Surrogate-model predictions

* α-aluminium oxide, beryllium–potassium complex (BeAl–KAl): ML-estimated HSE06 complex binding energy (energy cost of separating the pair) for neutral defects 1.77 eV
* HfO2 [Pca21], Lu on Hf's site next to Y on Hf's site: ML-predicted HSE06 (remark: shallow levels aren't counted) donor ionization energy (0/+1) 5.6 eV
* 4H-carborundum [P6_3mc], sulfur–iron complex (S_C–Fe_i): estimated HSE06 complex binding energy (energy cost of separating the pair) for S_C⁰ + Fe_i⁰ -> (S_C-Fe_i)⁰ 0.57 eV
* Ga2O3 (gallia) [C2/m], diffusion of the Se_O-V_O complex, β-phase, charge state +2: ML-estimated r2SCAN migration barrier 2.4 eV